These calculated values have been blurred a little, so none is exact

diamond cubic Si, nearest-neighbour configuration of Cu at an interstitial site and one B atom in place of a host Si atom
functional: approximate HSE06
binding energy of the neutral pair: 0.97 eV

anatase TiO2, -5 state of the Al_Ti-V_Ti pair
functional: approximate HSE06
remark: The guest and the vacancy have formal charges of one sign, so they may repel, and be kept together only by the definition
migration barrier (within the (1 0 -1) plane): 2.44 eV

β-Ga2O3, Ca on Ga's site next to Ti on Ga's site
functional: approximate HSE06
neutral-state association energy: 3.57 eV

wurtzite GaN (P63mc), Sc on the Ga site next to a H atom at an interstitial site
functional: approximate HSE06
binding energy in the neutral charge state: 1.06 eV

α-quartz SiO2 (P3221), O vacancy beside C substituting for Si
functional: approximate HSE06
remark: C_Si–v_O(+2) may not be converged; C_Si–v_O(0) may not be converged; C_Si–v_O(0) has rearranged away from the named sites
transition level above valence band (+2/0): 4.11 eV

4H-SiC, one Ge atom in place of a host Si atom adjacent to interstitial O
functional: approximate HSE06
ε(0/-2) referenced to the valence band edge: 2.57 eV

monoclinic ZrO2, La_Zr-F_i complex
functional: approximate HSE06
remark: the host may rearrange around La_Zr–F_i(0)
ε(0/-2) − E_V: 1.48 eV

β-Si3N4 (P63/m), one H atom in an interstitial position adjacent to the O_N substitutional defect
functional: approximate HSE06
remark: the host may rearrange around O_N–H_i(-4); some electrons of O_N–H_i(-4) may be the host's own; O_N–H_i(-4) may not be converged; the host may rearrange around O_N(-3); some electrons of O_N(-3) may be the host's own
binding energy of the complex formed via O_N(-3) + H_i(-1) → O_N–H_i(-4): -1.3 eV

bixbyite In2O3, H at an interstitial site immediately neighbouring substitutional Al on the In site
functional: approximate HSE06
binding energy for all-neutral constituents: 0.54 eV

hexagonal La2O3, complex of F occupying one O site and O at an interstitial site at nearest-neighbour separation
functional: approximate HSE06
remark: the host may rearrange around F_O–O_i(-3)
binding energy when E_F lies at the conduction band's bottom: 1.17 eV

orthorhombic YF3, interstitially diffusing O carrying total charge 0
functional: approximate HSE06
migration barrier (in all three dimensions): 1.04 eV

ZnO, Ru atom at an interstitial site in the +3 charge state, wurtzite, unpaired electrons: 1
functional: approximate r2SCAN
remark: The search reached its limit of time before it had tried every likely hop, so a lower path is likelier than usual
hopping barrier for long-range diffusion (in all three dimensions): 1.23 eV

monoclinic HfO2, nearest-neighbor pair of Ta replacing a Hf atom and substitutional Ca on the Hf sublattice
functional: approximate HSE06
energy of the -2/-3 transition above the valence band top: 5.9 eV

Y3Al5O12, interstitially diffusing Ru, q = +4, garnet, unpaired electrons: 2
functional: approximate r2SCAN
remark: In r2SCAN a form with the displaced host atom further from the guest, or the host further rearranged, lies up to 0.2 eV below the lowest compact form
migration barrier (in all three dimensions): 1.2 eV

zinc-blende ZnSe, Al on Zn's site next to Li on Zn's site
functional: approximate HSE06
binding energy, neutral complex from neutral partners: 3.06 eV

θ-Al2O3, Ga_Al-Hf_Al complex
functional: approximate HSE06
+1/-1 charge-state transition energy above the VBM: 5.27 eV